Approximate values from a learned model for possibly hypothetical materials (not simulated directly):

ML-r2SCAN on a learned potential's paths predicts that vacancy-mediated Ir self-diffusion in Ir2TiSn (I4/mmm, No. 139) (path: the easiest) has an E_m of 2.63 eV.
ML-r2SCAN+rVV10 on a learned potential's paths predicts that S migration by the vacancy mechanism in CoGaTaS5 (P3m1) (path: the easiest) has an E_m of 1.14 eV.
ML-HSE06 on a learned potential's paths predicts that Zn hopping between interstitial positions in ordered ZnS0.125Se0.875 (F-43m, No. 216) (ion charge: 2, path: the easiest) has an E_m of 0.66 eV.
ML-r2SCAN on a learned potential's paths gives As migration by the vacancy mechanism in AgCdAsO4 (Fdd2) (charge: 3, path: the easiest) an E_m of 1.59 eV.
ML-r2SCAN on a learned potential's paths predicts that O hopping between interstitial positions in BaTi2O6 (P-31m, No. 162) (path: the easiest) has an E_m of 1.15 eV.
ML-r2SCAN on a learned potential's paths gives Si hopping between interstitial positions in ZrMn2Si2 (I4/mmm, No. 139) (path: the easiest) an E_m of 1.13 eV.
ML-HSE06 on a learned potential's paths gives Cs hopping between interstitial positions in Cs3Y2NpS6 (Aem2, No. 39) (ion charge: 1, path: the easiest) an E_m of 0.38 eV.
ML-HSE06 on a learned potential's paths gives vacancy-mediated Rb self-diffusion in Rb10Mg5Si3Ge2Te20 (P-1, No. 2) (ion charge: 1, path: the easiest) an E_m of 0.49 eV.
ML-r2SCAN on a learned potential's paths predicts that Sr migration by the vacancy mechanism in Sr6NiTi (P-31c) (path: the easiest) has an E_m of 0.38 eV.
ML-r2SCAN on a learned potential's paths gives vacancy-mediated H self-diffusion in HRuS4 (P2/c, No. 13) (ion charge: 2, path: the easiest) an E_m of 1.24 eV.
ML-HSE06 on a learned potential's paths gives vacancy-mediated Er self-diffusion in RbEr2Cu3S5 (P1, No. 1) (ion charge: 2, path: the easiest) an E_m of 1.71 eV.
ML-r2SCAN on a learned potential's paths gives vacancy-mediated Cu self-diffusion in CuAlO2 (R-3m, No. 166) (ion charge: 1, path: the easiest) an E_m of 1.06 eV.